Estimated by a model fitted to DFT

ML-r2SCAN+rVV10 predicts that NaF(001) covered by Rh(001) (remark: this method failed a lab check: a work of adhesion's change between two substrates) has a work of separation of 0.5 J m⁻².
ML-r2SCAN+rVV10 predicts that monoclinic ZrS3(001) covered by orthorhombic YSi(010) (remark: this method failed a lab check: work of separation) has a work of separation of 1.8 J m⁻².
ML-r2SCAN+rVV10 predicts that cubic ScPt3(110) covered by cubic AuZn(100) has a work of separation of 4 J m⁻².
ML-r2SCAN+rVV10 predicts that R-3m SnSb2Te4(0001) on P63/mmc InGaO3(0001) has a work of separation of 0.2 J m⁻².